Crystal & Space group & Theory & Remark & Result \\
\hline
triclinic Y2GeSbIr2O12 & P-1, no. 2 & ML-DFT (r2SCAN) & without LO-TO splitting & highest zone-center phonon frequency 761 cm⁻¹ \\
La$_{12}$V$_3$Sn$_4$C$_2$O$_9$ & C2/m & ML-DFT-PBEsol & - & predicted band gap 0.0 eV \\
SrGe(PO4)2 & C2/c & ML-DFT (r2SCAN) & - & hole mass 2.8 m_e \\
amorphous Si-La-Al-O (cation ratio Si:La:Al = 54:41:5) & - & ML-DFT (r2SCAN) & a learned potential made the glass & formation energy -3.3 eV/atom \\